compound & symmetry & case & theory & remark & valence band maximum below the vacuum level [eV] \\
\hline
GdTiSbO6 & P-31c & (0001) surface, from the bulk band edges & ML-HSE06 & - & 7.04 \\
BiO(NO3) & P21/c & (010)-oriented surface, from the bulk band edges & ML-r2SCAN+U & - & 7.94 \\
Co6O11 & Immm & (310) surface, from the bulk band edges & ML-r2SCAN+U & - & 6.76 \\
KVO2(SeO4)·3H2O & P21 & (001)-oriented surface, from the bulk band edges & ML-r2SCAN & - & 7.74 \\
LiAuS5 & Ibam & (100) surface, from the bulk band edges & ML-r2SCAN & - & 5.77 \\
RaCuSeCl & P4/nmm & (201)-oriented surface, from the bulk band edges & ML-r2SCAN & - & 3.60 \\
Ac3Si6N11 & P4bm & (110)-oriented surface, from the bulk band edges & ML-r2SCAN & - & 3.27 \\
Sr2NdCu2TaS8 & P4bm & (100)-oriented surface, from the bulk band edges & ML-r2SCAN & 4f levels left out & 5.29 \\